Estimates from a network trained on simulations for possibly hypothetical materials (not calculations):

Tl2Bi4Sb3Te2Se9 (Cmme), (100) surface by ML-r2SCAN -> adsorption energy E_ads of H at the r2SCAN level 0.12 eV
Rh (Fm-3m), (111) surface by ML-RPBE -> RPBE-calculated adsorption energy E_ads for OH 0.43 eV
(100) beryllium telluride surface (P4_2/mnm) by an ML model of the study of adsorption in HSE06+D4 (starting from r2SCAN's structures) -> E_ads of CO (HSE06+D4) -0.76 eV
(111) Sr3Hg4Ge3Pd2 surface (Amm2) by an ML model of the study of adsorption in HSE06+D4 (starting from r2SCAN's structures) -> E_ads of COOH (HSE06+D4) -1.41 eV